Estimates from a network trained on simulations for possibly hypothetical materials (not simulated directly):

alpha-Bi2Ti4O11, Cl-on-O substitution (Cl_O) by ML-HSE06 (remark: further charges may be stable) => charge-state transition level (+1/0) referenced to the VBM 3.58 eV
Rb3LiAlTlBr10 [C2/m], neutral missing Tl atom (v_Tl), Tl-rich by ML-r²SCAN+rVV10 => E_form 3.83 eV
Ir2Si3 [R-3c], (01-12) surface by ML-r2SCAN => WF 4.69 eV
Li2AlH5 [Cmcm] by ML-r2SCAN => electron effective mass m* 0.53 m_0
Na4S [P6/mmm] by ML-r2SCAN => E_form -0.65 eV per atom
Zr2Ni3Ge [R-3m] by ML-r2SCAN => E_form -0.53 eV per atom
NdZr3Pa3N6 [R3m] by ML-r2SCAN => shear modulus G 111 GPa
Hg0.625Mg0.375S0.8125Se0.1875/In0.9375Al0.0625As0.5P0.5 on GaSb(110) by ML-HSE06+SOC (remark: this method failed a lab check) => valence band offset of the first layer with respect to the second layer -0.69 eV
Hf3Be gate on amorphous alumina, with 4.5 interfacial O atoms per nm² by ML-r2SCAN (remark: a learned potential made the glass; this method failed a lab check) => EWF 3.60 eV
Ag2GeSeS2 [Cmc2_1], Sr-on-Ag substitution (Sr_Ag) by an ML model of the study of a defect (r²SCAN, against HSE06's band edges) (remark: further charges may be stable) => defect formation energy at mid-gap under the most favorable growth conditions 0.94 eV
tetragonal Hf3Si2(100)/cubic gallium phosphide (100) interface, coincidence cell 2 by ML-r²SCAN+rVV10 (remark: this method failed a lab check) => work per unit area to separate the interface into two free surfaces 3.16 J m⁻²
Fe2Cr3O12 [P2_1/c], neutral missing O atom (v_O), O-rich by ML-r2SCAN => E_form 2.45 eV
a-MgO-SrO (molar ratio 86:14) by ML-r²SCAN with HSE06's shift (remark: a learned potential made the glass; this method failed a lab check) => predicted E_Tauc 4.16 eV
Cu3O2F2 [P2_1/c] by ML-r²SCAN+U => electron effective mass m* 8.0 m_0
Mg0.375Cd0.0625Zn0.5625O/InAlN (In fraction 0.1875) interface (substrate: GaN(0001)) by ML-HSE06+SOC (remark: this method failed a lab check) => valence band offset of the first layer with respect to the second layer 0.08 eV
Ca5Nd5Ni5Sn5W4 [P-62m] by ML-r2SCAN => plasma frequency ωp 1.81 eV
CdGaON [Pmn2_1], Ga antisite on the N site (Ga_N) by ML-r²SCAN with HSE06 band edges (remark: further charges may be stable) => charge-state transition level (+1/0) referenced to the VBM 1.46 eV
CaMgB2O5 [Aea2] by ML-r2SCAN (remark: without LO-TO splitting) => highest optical phonon frequency at Γ 1447 1/cm
SrTeO4 [I4_1/a] by ML-r2SCAN (remark: without LO-TO splitting) => highest optical phonon frequency at Γ 797 1/cm
V2Ga5/zinc sulfide (001) metal-semiconductor junction by ML-r2SCAN => interface energy per unit area 1.00 J m⁻²
aluminum arsenide/AlAsP (P fraction 0.6875) interface (substrate: GaP(001)) by ML-HSE06+SOC (remark: this method failed a lab check) => valence band offset of the first layer with respect to the second layer 0.45 eV
SrZn2(AsO4)2 [P2_1/c], La-on-Sr substitution (La_Sr) by ML-DD-RSH-CAM (remark: further charges may be stable) => charge-state transition level (+1/0) referenced to the VBM 6.58 eV
ordered Ge0.125Si0.875 [P-6m2], Si vacancy hopping, path: the easiest by ML-r²SCAN on a learned potential's paths => activation barrier for hopping 0.47 eV
KRbLu2Se4 [Pmn21] by ML-r²SCAN and r²SCAN+rVV10 => ε_inf 5.11